Learned estimates of DFT results for materials that may not exist (not simulated directly):

* La2CuGa3Sn4 intermetallic (P-4m2, tetragonal): ML-r2SCAN meta-GGA reflectance (650 nm) 63.9 %
* Zr2CrCoPd2Ag2 (P-4m2): ML-r2SCAN meta-GGA reflectance (650 nm) 51.3 %
* Sr3Pd2V2 intermetallic (C2/m, monoclinic): ML-r2SCAN+rVV10 reflectance (650 nm) 49.6 %
* Mn4Ti8Si2B9 (P-62m, hexagonal): ML-r2SCAN meta-GGA reflectance (650 nm) 53.2 %